Surrogate-model predictions

Crystal, Theory, Remark, Ideal work of separation (W_sep) [J/m^2]
cubic Fe (100) on top of tetragonal BaCu2O2 (001), ML-r²SCAN+rVV10, this method failed a lab check: work of separation, 1.33
tetragonal HfH2 (101) on top of hexagonal YCuO2 (10-10), ML-r²SCAN+rVV10, this method failed a lab check: work of separation, 1.3
MoSi2-type TaNi2 (110) on top of orthorhombic BeSiN2 (010), ML-r²SCAN+rVV10, this method failed a lab check: work of separation, 2.83
Pbcn Mo2C(101) on Pnma MoGe2(001), ML-r²SCAN+rVV10, -, 4.29